Calculated results with some random noise added

formula	symmetry	case	functional	remark	result
monoclinic HfO2	-	W_Hf-Y_Hf complex	approximate HSE06	-	+1/0 thermodynamic level (from VBM) 3.23 eV
hexagonal GaN	-	Mg_Ga-V_Ga complex	approximate HSE06	the host may rearrange around Mg_Ga–v_Ga(0); Mg_Ga–v_Ga can rearrange into a lower defect	thermodynamic charge transition level (0/-1) from the valence band 1.35 eV
HfZrO4	Pc	C_O-N_O pair, an ordered alloy	approximate HSE06	C_O–N_O(+5) may not be converged; a level of C_O–N_O may be missing	position of the +5/+3 level above the VBM 2.07 eV